According to ML-HSE06 on a learned potential's paths, Zn migration by the vacancy mechanism in Zn2TiO4 in P4322 (charge: 2, path: the easiest) has a migration barrier of 0.22 eV.

At the ML-DFT-r2SCAN level, MgNi3Ga2 in P-3m1 shows a plasma frequency of 6.29 eV.

According to ML-r²SCAN+rVV10 with HSE06 band edges, β-Mn-type Mo3Al2C(100) on top of monoclinic SrBi2O4(100) (remark: this method failed a lab check) has an electron barrier of 0.58 eV.

At the ML-DFT-r2SCAN level, SbAlSe2(021) in P21/c shows a surface energy of 0.19 J/m².

At the ML-r²SCAN+rVV10 level, KLa3Cd4Ge4As8(100) in P-1 (from the bulk band edges) shows an ionization potential of 3.93 eV.

According to ML-DFT-HSE06, GdV3O9 in P21/m has a predicted band gap of 4.02 eV.

According to ML-DFT-r2SCAN, Be2GeO4 in R-3 has an electronic permittivity of 3.05.

At the ML-DFT-r2SCAN level, Mg2Al2O5(310) in C2/m shows a surface energy of 1.20 J/m².

According to ML-DFT-r2SCAN, the interface between NbSn2 and ZnS(110) has an interface energy of 0.86 J/m².

At the ML-HSE06 + SOC level, the AlxGa1−xSb (x = 0.375)/InxAl1−xSb (x = 0.25) interface, (110) orientation, at the in-plane lattice constant of GaSb (remark: this method failed a lab check) shows a hole barrier from the first layer into the second of 0.05 eV.

According to ML-r²SCAN+rVV10, tetragonal TiSb2(110)/tetragonal Sn(110), fit 2 (remark: this method failed a lab check) has a work of separation of 1.50 J/m².

According to ML-r²SCAN+D3, a-Te46Ge33Ga14Sb7 (remark: a learned potential made the glass) has a formation energy of -0.03 eV/atom.

According to ML-DFT-r2SCAN, Ta4Rh9Pt7 in P4/mmm has a formation energy of -0.61 eV per atom.

At the ML-DFT-r2SCAN level, ZrGa2Ge(100) in Amm2 shows a surface energy of 1.15 J/m².

At the ML-DFT-r2SCAN level, I-doped Al at 800 K shows a free energy of segregation to grain boundaries of -1.76 eV.

At the ML-DFT-r2SCAN level, HfTaMo4 in Cmmm shows a bulk modulus of 226 GPa.

At the ML-r²SCAN+rVV10 level, SnGe3Te8Se16(001) in C2/m shows a surface energy of 0.17 J/m².

At the ML-DFT-r2SCAN level, Fe3Mg(211) in Pm-3m shows a work function of 3.87 eV.

According to ML-DFT-HSE06, MgAl6B2C7(110) in P2/m (from the bulk band edges) has an ionization potential of 4.79 eV.

According to ML-DFT-r2SCAN, Ac2SbCuAs2O2 in P-4m2 has a predicted band gap of 0.00 eV.

At the ML-DD-RSH-CAM level, the point defect P_Al in Al4As3P in P-43m (remark: further charges may be stable) shows a transition level above valence band (0/-1) of 2.21 eV.

At the ML-r²SCAN+rVV10 level, Ti(0001) on TiO2(101) (anatase structure) (remark: this method failed a lab check) shows a work of separation of 2.99 J/m².

At the ML-r²SCAN, quasi-harmonic to first order level, Bi2(SO4)3 in C2/c shows a mean linear thermal expansion at 300 K by r2SCAN of 13.5 10⁻⁶/K.

At the ML-r²SCAN+rVV10 with HSE06 band edges level, monolayer HfSe2 on WSi2(110) (remark: this method failed a lab check) shows an electron barrier of 0.24 eV.